At the ML-r2SCAN level, melt-quenched amorphous Si₀.₇₂Sc₀.₁₅Ti₀.₀₇Ta₀.₀₆O₁.₂₅₇N₀.₄₆₅ (remark: a learned potential made the glass) shows an estimated gap with tail states of 2.5 eV.
According to ML-HSE06, melt-quenched amorphous Si₀.₇₅Al₀.₂₁La₀.₀₄O₁.₀₃₇N₀.₅₅₉ (remark: a learned potential made the glass) has an estimated gap with tail states of 4.5 eV.
At the ML-r2SCAN+D3 level, melt-quenched amorphous Ge₃₂Si₁₄Te₁₃Se₄₁ (remark: a learned potential made the glass) shows an estimated gap without tail states of 1.5 eV.
According to ML-HSE06, melt-quenched amorphous Ge₂₅As₁₄Te₄₉S₁₂ (remark: a learned potential made the glass) has an estimated gap without tail states of 1.4 eV.